Estimates for ideal, clean interfaces

Formula & Functional & Remark & Result \\
\hline
Pm-3m TbMg(100) on P63/mmc Er(10-10) & ML-r2SCAN+rVV10 & - & work of separation per unit area 2.3 J m-2 \\
Pt(111) on KCl(110) (rock salt structure) & ML-r2SCAN+rVV10 & this method failed a lab check: a work of adhesion's change between two substrates & interface separation energy 0.6 J m-2 \\
WB(001)/IrGe$_{4}$(10$\bar{1}$1) interface & ML-r2SCAN+rVV10 & - & work of separation per unit area 2.3 J m-2 \\
ScSb(100)/YMg(110) interface & ML-r2SCAN+rVV10 & - & work of separation per unit area 1.6 J m-2 \\
Ni$_{3}$Sn$_{4}$(001)/PbClF(001) interface & ML-r2SCAN+rVV10 & this method failed a lab check: work of separation & work of separation per unit area 0.4 J m-2 \\
Ag(111)/WB$_{2}$(0001) interface & ML-r2SCAN+rVV10 & - & work of separation per unit area 3.5 J m-2 \\
P63/mmc Nb2GaC(0001) on Fd-3m LaNi2(100) & ML-r2SCAN+rVV10 & - & work of separation per unit area 4 J m-2 \\
Pa-3 RuTe2(111) on P63/mmc BN(0001) & ML-r2SCAN+rVV10 & - & work of separation per unit area 0.3 J m-2 \\